These calculated values have been blurred a little, so none is exact.

As for a pair made of a N-for-C substitution and an interstitial H atom in 4H-silicon carbide, the metastable charge-state transition level (2+/+) under the CBM with approximate HSE06 comes out at 1.3 eV.
Turning to a pair made of a C-for-O substitution and an interstitial F atom in low quartz (silica) (remark: C_O–F_i(+3) can rearrange into a lower defect; C_O–F_i(+3) may not be converged; C_O–F_i can rearrange into a lower defect; the host may rearrange around C_O–F_i(+3)), the approximate HSE06 metastable charge-state transition level (3+/2+) under the CBM amounts to about 6.36 eV.
For reference, the approximate HSE06 metastable charge-state transition level (-/2-) under the CBM for a pair made of a Ga-for-Zr substitution and a Ge-for-Zr substitution in monoclinic zirconia (P2_1/c) is about 1.2 eV.
With the approximate HSE06 functional, the metastable charge-state transition level (3-/4-) under the CBM for a pair made of a Sr-for-Hf substitution and an O vacancy in ordered Hf0.5Zr0.5O2 (Pc, ordered alloy structure) works out to about 0.38 eV.
The value we adopt for the approximate HSE06 metastable charge-state transition level (2-/3-) under the CBM of a pair made of a Sn-for-Hf substitution and an interstitial Cu atom in monoclinic hafnium oxide (remark: some electrons of Sn_Hf–Cu_i(-3) may be the host's own; the host may rearrange around Sn_Hf–Cu_i(-3)) is 0.52 eV.
In the approximate HSE06 description of a Si-for-Al substitution in theta-alumina (C2/m), the metastable charge-state transition level (0/-) under the CBM is 0.67 eV.
If approximate HSE06 is used for Cl on Se's site next to a vacancy of Se in zinc-blende ZnSe (F-43m) (remark: the host may rearrange around Cl_Se–v_Se(+1); the host may rearrange around Cl_Se–v_Se(0)), the resulting metastable charge-state transition level (+/0) under the CBM is about 0.4 eV.
Based on approximate HSE06, the metastable charge-state transition level (2+/+) under the CBM for a pair made of a P-for-Si substitution and an interstitial H atom in zincblende Si0.5Ge0.5 (F-43m, ordered alloy structure) (remark: P_Si–H_i(+2) can rearrange into a lower defect) is estimated at 0.90 eV.
Within the approximate HSE06 approximation, the metastable charge-state transition level (2+/+) under the CBM for a pair made of an Al-for-Zr substitution and a N-for-O substitution in m-zirconia takes the value 2.0 eV.
The approximate HSE06 data give the metastable charge-state transition level (0/-) under the CBM for a pair made of a La-for-Hf substitution and an Y-for-Hf substitution in hafnium oxide (Pca2_1) as about 4.80 eV.
This section concerns a pair made of a P-for-Si substitution and a P-for-Si substitution in zircon-type ZrSiO4 (remark: some electrons of P_Si–P_Si(-4) may be the host's own; P_Si–P_Si(-4) may not be converged), whose metastable charge-state transition level (3-/4-) under the CBM in approximate HSE06 is -0.33 eV.
Turning to C on O's site next to interstitial H in bixbyite In2O3 (Ia-3) (remark: C_O–H_i(+7) may not be converged), the approximate HSE06 metastable charge-state transition level (7+/6+) under the CBM amounts to 1.41 eV.
In the approximate HSE06 description of a pair made of substitutional Mg and substitutional Mg in diamond (carbon), the metastable charge-state transition level (-/2-) under the CBM is 5.05 eV.
With exchange and correlation described by approximate HSE06, the metastable charge-state transition level (2+/+) under the CBM for a pair made of a P-for-C substitution and an interstitial N atom in 4H-silicon carbide (P6_3mc) is about 2.1 eV.
Question: For Zn on Ga's site next to a vacancy of In in InGaZnO4 (P2/m, an ordered alloy) (remark: the host may rearrange around Zn_Ga–v_In(-1); Zn_Ga–v_In can rearrange into a lower defect), what is the metastable charge-state transition level (-/2-) under the CBM in approximate HSE06? Answer: 1.1 eV.
The metastable charge-state transition level (3+/2+) under the CBM that approximate HSE06 assigns to a pair made of a F-for-O substitution and a N-for-O substitution in zirconium silicate (I4_1/amd) is about 5.23 eV.
Using approximate HSE06, we find that the metastable charge-state transition level (4+/3+) under the CBM for C on O's site next to Mg on Hf's site in HfO2 (Pca21) is about 3.18 eV.
Result for B on Si's site next to C on N's site in Si2N2O (Cmc21) (remark: B_Si–C_N can rearrange into a lower defect), approximate HSE06 level, metastable charge-state transition level (+/0) under the CBM: about 5.66 eV.
